Estimated by a model fitted to DFT

compound; functional; remark; result
Al (111) on a TiC (110) (rock salt type) substrate; ML-estimated r2SCAN+rVV10; this method has passed no lab check, and failed one on pairs that react; interface separation energy 3.76 J/m^2
tetragonal CoSn2 (110)/4H-CdBr2 (0001) [4H polytype]; ML-estimated r2SCAN+rVV10; this method failed a lab check: work of separation; work of separation per unit area 0.27 J/m^2
tetragonal Ni2B (110)/monoclinic TiS3 (001); ML-estimated r2SCAN+rVV10; this method failed a lab check: work of separation; work of separation per unit area 1.96 J/m^2
rhombohedral HgIn (11-20)/monoclinic Nb2Se3 (10-1); ML-estimated r2SCAN+rVV10; -; work of separation per unit area 0.65 J/m^2
face-centered cubic Pd (100)/orthorhombic Y3Ge5 (001); ML-estimated r2SCAN+rVV10; -; work of separation per unit area 4.52 J/m^2
cubic CdF2 (111)/triclinic Bi4O7 (010); ML-estimated r2SCAN+rVV10; -; work of separation per unit area 0.61 J/m^2
hexagonal Ti (0001)/cubic LaMg (100); ML-estimated r2SCAN+rVV10; -; work of separation per unit area 2.49 J/m^2
wurtzite CuI (10-10)/cubic PbS (100); ML-estimated r2SCAN+rVV10; -; work of separation per unit area 0.36 J/m^2